Estimated by a model fitted to DFT

Fm-3m LaSb(100) on I-4 Cu2ZnSnS4(100); ML-r2SCAN+rVV10 (remark: this method failed a lab check: work of separation); work of separation W_sep: 1.03 J/m²
TiSb2(101) [I4/mcm]/BPO4(100) [I-4] junction; ML-r2SCAN+rVV10 (remark: this method failed a lab check: work of separation); work of separation W_sep: 0.43 J/m²